Rough figures, taken from calculations and perturbed at random

| crystal | space group | case | theory | remark | migration barrier (in all three dimensions) [eV] |
|---|---|---|---|---|---|
| C | Fd-3m | +2 state of interstitially diffusing Ca, diamond-cubic, unpaired electrons: 2 | approximate HSE06 | In r2SCAN a form with the displaced host atom further from the guest, or the host further rearranged, lies up to 0.6 eV below the lowest compact form; If the spin changes on the way, to 0 unpaired electrons, the barrier in r2SCAN could be as low as 2.29 eV, or lower if opposite spins part; If the spin changes on the way, to 0 unpaired electrons, the barrier in HSE06 could be as low as 2.50 eV, or lower if opposite spins part | 2.71 |